Surrogate-model predictions

crystal & method & remark & work of separation (WoS) [J/m^2] \\
\hline
SnS2(0001) [P-3m1] on YI3(0001) [R-3] & ML-r²SCAN+rVV10 & - & 0.2 \\
LaPd3(111) [Pm-3m] on Si3N4(10-10) [P6_3/m] & ML-r²SCAN+rVV10 & this method failed a lab check: work of separation & 2.38 \\